Surrogate-model predictions

surrogate r2SCAN+rVV10 gives a CaS(100) (Fm-3m)/Cu2WS4(001) (I-42m) stack a work of separation per unit area of 0.27 J/m².